Rough figures, taken from calculations and perturbed at random

With approximate HSE06, we obtain for a single Zn atom replacing Ga and a vacancy on the O sublattice on neighbouring sites in β-Ga2O3 a binding energy (positive if they attract) (Fermi level at the host's own trapped hole's level) of 0.07 eV.